Estimates from a network trained on simulations for materials that may not exist:

| crystal | theory | remark | low-frequency dielectric constant |
|---|---|---|---|
| amorphous Si85Al12Mg3 oxide | ML-r2SCAN | a learned potential made the glass | 4.2 |
| non-crystalline In0.48Si0.3Ge0.22O1.76 | ML-r2SCAN | a learned potential made the glass | 10 |
| non-crystalline Hf0.4Al0.32Si0.28O1.84 | ML-r2SCAN | a learned potential made the glass | 10 |
| non-crystalline Zr0.44Si0.34Hf0.22O2 | ML-r2SCAN | a learned potential made the glass | 14 |
| non-crystalline Hf0.84Y0.1Ti0.06O1.95 | ML-r2SCAN | a learned potential made the glass | 20 |
| non-crystalline Ta0.79Zr0.17Nb0.04O2.415 | ML-r2SCAN | a learned potential made the glass | 20 |
| non-crystalline Hf0.5Zr0.26Ta0.24O2.12 | ML-r2SCAN | a learned potential made the glass | 20 |
| non-crystalline B0.43Si0.26P0.21Li0.1O1.74 | ML-r2SCAN | a learned potential made the glass | 4.2 |
| amorphous Mn36Sr27Hf20Al17 oxynitride with 26% N | ML-r2SCAN | a learned potential made the glass | 14 |
| non-crystalline Si0.42Al0.23Zr0.23B0.12OxNy (N/(N+O) = 0.49) | ML-r2SCAN | a learned potential made the glass | 11 |
| non-crystalline Ta0.63Zr0.37O2.315 | ML-r2SCAN | a learned potential made the glass | 20 |
| non-crystalline As18P12S57Se13 | ML-r2SCAN | a learned potential made the glass | 8 |
| non-crystalline B0.41Si0.33Al0.26O1.665 | ML-r2SCAN | a learned potential made the glass | 4.3 |
| non-crystalline Sn0.55In0.36Te0.09O1.82 | ML-r2SCAN | a learned potential made the glass | 15 |
| amorphous Ge35Sb9Se56 | ML-r2SCAN | a learned potential made the glass | 18 |
| amorphous Ge29Sb17Te54 | ML-r2SCAN | a learned potential made the glass | 40 |
| amorphous Ba47Al35Mg18 oxide | ML-r2SCAN | a learned potential made the glass | 13 |
| non-crystalline Nb0.56Pb0.44O1.84 | ML-r2SCAN | a learned potential made the glass | 24 |
| amorphous Zr44La41Hf15 oxide | ML-r2SCAN | a learned potential made the glass | 24 |
| amorphous Si52Sr24B17Al7 oxide | ML-r2SCAN | a learned potential made the glass | 6.5 |
| non-crystalline La0.31Zr0.29Hf0.22Ta0.18O1.935 | ML-r2SCAN | a learned potential made the glass | 22 |
| non-crystalline N45O11Si44 (2.881 g/cm3) | ML-r2SCAN | a learned potential made the glass | 8 |
| non-crystalline Ga0.7Si0.13Lu0.12Y0.05OxNy (N/(N+O) = 0.32) | ML-r2SCAN | a learned potential made the glass | 13 |
| non-crystalline Ge7Se47Te46 | ML-r2SCAN | a learned potential made the glass | 22 |